{"formula": "Ni2GeO4", "sg": "Pnma, No. 62", "case": "Ni vacancy migration, ion charge: 2, path: the easiest", "xc": "ML-HSE06 on a learned potential's paths", "migration energy barrier [eV]": 0.9}
{"formula": "NaCu3Zr2O6", "sg": "Cc, No. 9", "case": "interstitial Na (Na_i) diffusion, ion charge: 2, path: the easiest", "xc": "ML-HSE06 on a learned potential's paths", "migration energy barrier [eV]": 0.3}
{"formula": "Ba2SrSb2", "sg": "Ibam, No. 72", "case": "interstitial Sb (Sb_i) diffusion, path: the easiest", "xc": "ML-r2SCAN+rVV10 on a learned potential's paths", "migration energy barrier [eV]": 0.6}
{"formula": "RaLa2O4", "sg": "Pnma, No. 62", "case": "Ra vacancy migration, ion charge: 2, path: the easiest", "xc": "ML-r2SCAN on a learned potential's paths", "migration energy barrier [eV]": 0.8}
{"formula": "K2Sr6Ni3SeO3", "sg": "P-1, No. 2", "case": "Sr vacancy migration, ion charge: -2, path: the easiest", "xc": "ML-r2SCAN+U+rVV10 on a learned potential's paths", "migration energy barrier [eV]": 0.8}
{"formula": "Cu4HfP10", "sg": "R3m, No. 160", "case": "Cu vacancy migration, ion charge: 1, path: the easiest", "xc": "ML-HSE06 on a learned potential's paths", "migration energy barrier [eV]": 1.1}
{"formula": "Ca2OSe", "sg": "I-42d, No. 122", "case": "interstitial Ca (Ca_i) diffusion, ion charge: 2, path: the easiest", "xc": "ML-r2SCAN on a learned potential's paths", "migration energy barrier [eV]": 0.6}
{"formula": "SrAu2SiS4", "sg": "I222, No. 23", "case": "interstitial S (S_i) diffusion, path: the easiest", "xc": "ML-r2SCAN+rVV10 on a learned potential's paths", "migration energy barrier [eV]": 0.5}
{"formula": "BaLi2O4", "sg": "I41/a", "case": "Ba migration by the vacancy mechanism, charge: 2, path: the easiest", "xc": "ML-HSE06 on a learned potential's paths", "migration energy barrier [eV]": 1.4}
{"formula": "ScCu2Mg", "sg": "Fm-3m, No. 225", "case": "interstitial Cu (Cu_i) diffusion, path: the easiest", "xc": "ML-r2SCAN on a learned potential's paths", "migration energy barrier [eV]": 0.1}
{"formula": "CdTiO3", "sg": "R-3m, No. 166", "case": "interstitial Cd (Cd_i) diffusion, ion charge: 2, path: the easiest", "xc": "ML-r2SCAN on a learned potential's paths", "migration energy barrier [eV]": 0.6}
{"formula": "SrLaAlTaO5N", "sg": "Imm2, No. 44", "case": "interstitial N (N_i) diffusion, ion charge: 2, path: the easiest", "xc": "ML-r2SCAN on a learned potential's paths", "migration energy barrier [eV]": 0.7}